Sr₄MgP₈O₂₄I₂ in P-3, No. 147
functional: ML-r²SCAN+rVV10
magnetic moment per atom: 0.000 μB per atom

intermetallic Li₂Mg in P6/mmm, No. 191
functional: ML-DFT-PBEsol
magnetic moment per atom: 0.000 μB per atom

ScRu₃Si₄ (scandium ruthenium silicide) in P2₁, No. 4
functional: ML-DFT (r2SCAN)
magnetic moment per atom: 0.000 μB per atom

Ba2Y6Al2Te11Se3 in P-6
functional: ML-DFT (r2SCAN)
magnetic moment per atom: 0.000 μB per atom

ScYO₂ (scandium yttrium oxide) in P-3m1, No. 164
functional: ML-DFT (r2SCAN)
magnetic moment per atom: 0.001 μB per atom

V3ZnGe3As5O24 in P3
functional: ML-hybrid DFT (HSE06)
magnetic moment per atom: 0.012 μB per atom

Rb₂CrAg₃Sb₆Te₁₄ in C2/m, No. 12
functional: ML-r²SCAN+rVV10
magnetic moment per atom: 0.003 μB per atom

LiGdCuSe₄ (lithium gadolinium copper selenide) in Pmm2, No. 25
functional: ML-DFT (r2SCAN)
magnetic moment per atom: 0.000 μB per atom

Na₂N₂F in C2/m, No. 12
functional: ML-r²SCAN+rVV10
magnetic moment per atom: 0.001 μB per atom

Al₄GeSb in Pnma, No. 62
functional: ML-DFT (r2SCAN)
magnetic moment per atom: 0.000 μB per atom

K₉BiP₄S₁₆ in P2₁2₁2, No. 18
functional: ML-r²SCAN+rVV10
magnetic moment per atom: 0.000 μB per atom

Ti₂VMo₆W₃Se₂₄ in P3m1, No. 156
functional: ML-r²SCAN+rVV10
magnetic moment per atom: 0.010 μB per atom